BeTiN2 (R-3m) was studied in ML-r2SCAN+rVV10, where its formation energy equals -1.37 eV per atom.
UGd$_3$O$_6$Br$_3$ (P6$_3$/m) was studied in ML-DFT-r2SCAN (remark: without LO-TO splitting), where its highest optical phonon frequency at Γ equals 718 1/cm.
a ScGa$_3$N$_4$(21-31) slab (R-3m) (from the bulk band edges) was studied in ML-DFT-r2SCAN, where its ionization potential equals 4.82 eV.
Within ML-r2SCAN+rVV10, Ni3AgAs3 (Pmmn) is found to have a plasma frequency ω$_p$ of 4.29 eV.
Within ML-DFT-HSE06, ZnBe$_7$Si$_8$N$_4$P$_{12}$ (P1) is found to have a formation energy of -0.55 eV per atom.
Within ML-DFT-HSE06, Fe$_3$Gd$_3$O$_2$F$_{14}$ (P6$_3$/mmc) is found to have an ion-clamped dielectric constant of 2.62.
Within ML-r2SCAN+U, Ti$_3$MgBa$_2$F$_{16}$ (C2/c) is found to have a hole effective mass of 35 mₑ.
a Td-MoTe$_2$ contact to 1L MoSSe (S side down) was studied in ML-r2SCAN+rVV10, where its ideal work of separation (unrelaxed) equals 0.28 J/m^2.